Formula & Space group & Theory & Interband ε2 (3 eV) \\
\hline
Ga2Ni12Si7 & P-6 & ML-DFT-r2SCAN & 11.3 \\
Zn4CoBa2 & I4/mmm & ML-DFT-r2SCAN & 10.5 \\
Sn3Au4AgSr2 & P-4m2 & ML-DFT-r2SCAN & 7.61 \\
Ca13Si12Sn3Pt6Au5 & R-3m & ML-DFT-r2SCAN & 12.2 \\
Rh2TaSe6 & C2/m & ML-r²SCAN+rVV10 & 11.8 \\
Y3BaTe4 & R-3m & ML-r²SCAN+rVV10 & 2.01 \\
In5Cr4Sr2 & Fmmm & ML-DFT-r2SCAN & 12.8 \\
Zn7CuIn2 & P4mm & ML-DFT-r2SCAN & 9.7 \\
Ag2GaAlY12 & I4/mmm & ML-DFT-r2SCAN & 9.4 \\
In3Ni2Tm & P6/mmm & ML-DFT-r2SCAN & 14.5 \\
Y7Cu3Sb7IrPd7 & I4/mmm & ML-DFT-r2SCAN & 13.1 \\
Nd2Th10Ni2B & C2/m & ML-DFT-r2SCAN & 12.0 \\
VMnNbTi & P4mm & ML-DFT-r2SCAN & 23.4 \\
Rh4GaY5 & P4/mmm & ML-DFT-r2SCAN & 9.7 \\
Pt6Nb3Be36Pa2 & P3m1 & ML-DFT-r2SCAN & 14.8 \\
VNi4Te4 & I-42m & ML-DFT-r2SCAN & 10.1 \\